None of the values below was calculated or measured; each is a machine-learned estimate of what the named method would yield. Some random noise has been added.

Turning to In(101) deposited over 7.6 atoms of S per square nanometre on TiSi(210) (FeB structure) (remark: this method has passed no lab check, and failed one on pairs that react), the estimated r2SCAN+rVV10 interfacial work of separation amounts to 0.6 J/m^2.
Applied to a film of Pd(111) on KTaO<sub>3</sub>(110) (cubic perovskite structure) with H at 0.73 monolayer coverage at the interface (remark: this method failed a lab check: a work of adhesion's change between two substrates), estimated r2SCAN+rVV10 gives the relaxed adhesion energy (work per area to split the interface, minimized over which surface keeps the impurity) as 0.9 J/m^2.
As for Os(0001) on C-terminated WC(0001) (tungsten carbide structure) with 8.0e14 atoms/cm² of Mg trapped beneath the film (remark: this method has passed no lab check, and failed one on pairs that react), the interfacial work of separation (both surfaces relaxed, impurity retained by the one that binds it more strongly) with estimated r2SCAN+rVV10 comes out at 2.62 J/m^2.
Estimated relaxed work of adhesion for Pt(111)/Al<sub>2</sub>SiO<sub>5</sub>(001) (andalusite structure) with S at a dose of 4.9e14 cm^-2 between film and substrate (remark: not checked against measurements) (estimated DFT (r2SCAN)): about 0.15 J/m^2.
The table lists the estimated DFT (r2SCAN) impurity-modified work of separation for SiC(11-20) (4H structure) coated with Sn(100), with O at a coverage of 0.67 ML at the boundary (remark: not checked against measurements) as about 2.7 J/m^2.
For the relaxed work of separation (cost per unit area of detaching the film, with the impurity on the more favourable face) of a film of Cu<sub>3</sub>Au(111) on IrO<sub>2</sub>(110) (rutile structure) with a sheet density of 7.5e14 O atoms per cm² at the interface (remark: not checked against measurements), estimated DFT (r2SCAN) yields about 1.63 J/m^2.
[estimated DFT (r2SCAN)] The film-substrate work of separation (including relaxation, with the impurity remaining on the surface where it is more stable) for an overlayer of Au(111) on ReO<sub>3</sub>(110) (rhenium trioxide structure) with S at 13.9 atoms per nm² at the buried interface (remark: not checked against measurements) is 0.1 J/m^2.
The estimated DFT (r2SCAN) value of the impurity-modified work of separation for Cd(0001) in contact with ZrO<sub>2</sub>(100) (polar orthorhombic hafnia structure) across an interface containing 10.4 atoms of F per square nanometre (remark: not checked against measurements) is about 1.3 J/m^2.
Using estimated DFT (r2SCAN), we find that the work of separation (relaxed separated slabs minus the joined interface, per unit area, with the impurity on its preferred side) for W(110) bonded to SrMoO<sub>3</sub>(110) (cubic perovskite structure) with 10.1 atoms/nm² of N in between (remark: not checked against measurements) is 1.5 J/m^2.
Note on the Sr(111)-on-W-terminated WC(0001) (tungsten carbide structure) interface carrying H at 1.71 monolayer coverage (remark: this method has passed no lab check, and failed one on pairs that react): interfacial work of separation (both surfaces relaxed, impurity retained by the one that binds it more strongly) with estimated r2SCAN+rVV10 is 1.7 J/m^2.
With the estimated r2SCAN+rVV10 functional, the relaxed interfacial work of separation for the Sb(0001)-on-TaN-terminated TaN(11-21) (ε-TaN structure) interface carrying 1.56 ML of O (remark: this method has passed no lab check, and failed one on pairs that react) works out to 0.3 J/m^2.
Applied to Bi(0001) on YOF(0001) (rhombohedral oxyfluoride structure) with a sheet density of 8.1e14 B atoms per cm² between them (remark: not checked against measurements), estimated DFT (r2SCAN) gives the relaxed separation work (lower of the values for leaving the impurity on the film or on the substrate) as 0.14 J/m^2.
